| Compound | Symmetry | System | Functional | Remark | Result |
|---|---|---|---|---|---|
| interface of Al$_{0.75}$Ga$_{0.25}$As$_{0.1875}$P$_{0.8125}$ with AlAsP (P fraction 0.9375) (substrate: GaAs$_{0.0625}$P$_{0.9375}$(001)) | - | - | ML-HSE06+SOC | this method failed a lab check | electron barrier from the first layer into the second -0.17 eV |
| a-La$_2$O$_3$-SiO$_2$-Al$_2$O$_3$ (42.9 mol% La$_2$O$_3$ and 7.5 mol% Al$_2$O$_3$, balance SiO$_2$) | - | - | ML-r2SCAN meta-GGA | a learned potential made the glass | formation energy -3.45 eV/atom |
| a-Ge$_{0.87}$Mg$_{0.11}$Ti$_{0.02}$O$_{1.89}$ | - | - | an ML model of a learned potential | - | density 3.25 g/cm³ |
| monoclinic BiTiLiS$_4$ | C2/c | - | ML-r2SCAN and r2SCAN+rVV10 | - | electronic permittivity 11.2 |
| (10$\bar{1}$0) trigonal InAsO$_4$ surface | P3$_1$21 | - | ML-r2SCAN meta-GGA | - | ionization potential 8.30 eV |
| orthorhombic FeCaSiO$_4$ | Pnma | neutral $\mathrm{V_{O}}$ center, μ_O at the O-rich limit | ML-r2SCAN+U | - | formation energy 5.98 eV |
| Ga2TeSe | R3m | Te vacancy | ML-r2SCAN with HSE06 band edges | further charges may be stable | transition level above valence band (0/-1) 0.63 eV |
| cubic hafnium oxide (111) on top of AgScO$_2$ (0001) | - | - | ML-r2SCAN+rVV10 with HSE06 band edges | - | valence offset (film less substrate) -3.86 eV |